Machine-learning estimates, not calculations

estimated r²SCAN gives arsenic hopping between interstitial positions in rutile SnO2 (charge state -1) a migration barrier of 0.92 eV.
estimated r²SCAN predicts that diffusion of aluminum-site nickel via aluminum vacancies in wurtzite AlN (charge state -2) has a migration barrier of 2.57 eV.